Surrogate-model predictions

wurtzite AlN, Sn on Al's site next to interstitial Na by ML-HSE06 (remark: shallow levels aren't counted) => location of ε(0/-1) above the valence band edge 5.42 eV
HfZrO4 (Pc), interstitial Fe directly beside substitutional La on the Zr site, an ordered alloy by estimated HSE06 (remark: shallow levels aren't counted) => 0/-1 ionization level above the VBM 3.79 eV
ferroelectric orthorhombic HfO2, Ba substituting for Hf and Li substituting for Hf on neighbouring sites by ML-estimated HSE06 (remark: shallow levels aren't counted) => energy of the -3/-5 transition above the valence band top 2.51 eV
β-Ga2O3, La on Ga's site next to interstitial Ni by ML-estimated HSE06 (remark: shallow levels aren't counted) => transition level above valence band (+1/0) 3.23 eV
wurtzite GaN, interstitial Be atom paired with the Si_N substitutional defect at nearest-neighbour distance by ML-HSE06 (remark: shallow levels aren't counted) => energy of the +3/+2 transition above the valence band top 0.31 eV
rutile SnO2, Zr replacing a Sn atom beside substitutional Zn on the Sn sublattice by ML-HSE06 (remark: shallow levels aren't counted) => ε(+1/0) above the valence band maximum 0.38 eV
α-quartz SiO2, Ca on Si's site next to S on O's site by ML-predicted HSE06 (remark: shallow levels aren't counted) => energy of the 0/-1 transition above the valence band top 3.86 eV
α-Al2O3, single Al vacancy and Re at a site normally held by Al on neighbouring sites by ML-estimated HSE06 (remark: shallow levels aren't counted) => +2/+1 thermodynamic level (from VBM) 0.98 eV
quartz-type GeO2, Ti_Ge-Li_i pair by estimated HSE06 (remark: shallow levels aren't counted) => energy of the +1/-1 transition above the valence band top 4.82 eV
cubic Sc2O3 (Ia-3), Cl on O's site next to interstitial H by surrogate HSE06 (remark: shallow levels aren't counted) => +2/0 level, VBM-referenced 3.55 eV
bixbyite Y2O3, Sr_Y-N_i pair by surrogate HSE06 (remark: shallow levels aren't counted) => transition level above valence band (+1/0) 2.07 eV
hafnon, HfSiO4, B on Si's site next to Be on Si's site by surrogate HSE06 (remark: shallow levels aren't counted) => ε(-1/-2) − E_V 2.2 eV
wurtzite ZnO, Sb-on-Zn substitution paired with an extra O atom between lattice sites at nearest-neighbour distance by ML-predicted HSE06 (remark: shallow levels aren't counted) => transition level for +2/+1 relative to the VBM 1.47 eV
4H-SiC, B on C's site next to F on C's site by ML-HSE06 (remark: shallow levels aren't counted) => energy of the +2/0 transition above the valence band top 1.41 eV
zinc-blende GaP, nearest-neighbor pair of an In_Ga substitution and Br replacing a P atom by surrogate HSE06 (remark: shallow levels aren't counted) => +2/+1 thermodynamic level (from VBM) 1.44 eV
zinc-blende CdTe (F-43m), complex of one In atom in place of a host Cd atom and an extra Co atom between lattice sites at nearest-neighbour separation by surrogate HSE06 (remark: shallow levels aren't counted) => transition level for +2/0 relative to the VBM 1.47 eV
monoclinic ZrO2 (P21/c), Zn_Zr-H_i complex by surrogate HSE06 (remark: shallow levels aren't counted) => thermodynamic +1/-1 level above the valence band 0.98 eV
2H-MoS2 (P63/mmc), vacancy of Mo next to interstitial N by ML-HSE06 (remark: shallow levels aren't counted) => transition level above valence band (-1/-2) 1.07 eV
A-type La2O3, Ga on La's site next to Zr on La's site by ML-estimated HSE06 (remark: shallow levels aren't counted) => (+2/+1) level measured from the valence band maximum 0.35 eV
cubic BN, Hf_B-Cr_i pair by ML-predicted HSE06 (remark: shallow levels aren't counted) => thermodynamic charge transition level (+1/0) from the valence band 4.22 eV
CaF2 (Fm-3m), Hf on Ca's site next to In on Ca's site by ML-HSE06 (remark: shallow levels aren't counted) => 0/-1 thermodynamic level (from VBM) 8.44 eV
tetragonal SrTiO3, single C interstitial with Nb occupying one Ti site as its nearest neighbour by ML-HSE06 (remark: shallow levels aren't counted) => +2/+1 level relative to the VBM 2.71 eV
ZrSiO4 (I41/amd), one H atom in an interstitial position directly beside substitutional Li on the Si site by ML-estimated HSE06 (remark: shallow levels aren't counted) => transition level above valence band (-1/-2) 2.02 eV
fluorite CeO2, first-neighbour pair formed by the Hf_Ce substitutional defect and the Cu_i defect by ML-estimated HSE06 (remark: shallow levels aren't counted) => energy of the +3/+2 transition above the valence band top 0.59 eV
bixbyite In2O3, Be-on-In substitution paired with Ga substituting for In at nearest-neighbour distance by estimated HSE06 (remark: shallow levels aren't counted) => +1/0 thermodynamic level (from VBM) 0.96 eV
SiGe, ordered as zinc blende (the real alloy is random), vacancy of Ge next to interstitial Mn by ML-estimated HSE06 (remark: shallow levels aren't counted) => transition level above valence band (0/-1) 0.48 eV
zinc-blende ZnTe, complex of one C atom in place of a host Te atom and W occupying one Zn site at nearest-neighbour separation by surrogate HSE06 (remark: shallow levels aren't counted) => position of the -1/-2 level above the VBM 1.72 eV
Si2N2O (Cmc21), C on N's site next to interstitial vanadium (V, which isn't a vacancy) by ML-HSE06 (remark: shallow levels aren't counted) => transition level above valence band (+2/+1) 1.94 eV
silicon, extra K atom between lattice sites directly beside the Si interstitial by surrogate HSE06 (remark: shallow levels aren't counted) => energy of the +3/+1 transition above the valence band top 0.17 eV
2H-WSe2, Cu_W substitutional defect and an extra Na atom between lattice sites side by side by estimated HSE06 (remark: shallow levels aren't counted) => thermodynamic charge transition level (-1/-2) from the valence band 0.88 eV
2H-WS2, fluorine atom occupying a sulfur site paired with manganese replacing a tungsten atom by surrogate HSE06 (remark: shallow levels aren't counted) => +1/0 thermodynamic level (from VBM) 0.27 eV
rhombohedral perovskite LaAlO3, B occupying one Al site immediately neighbouring Mg at a site normally held by La by estimated HSE06 (remark: shallow levels aren't counted) => +1/0 ionization level above the VBM 0.64 eV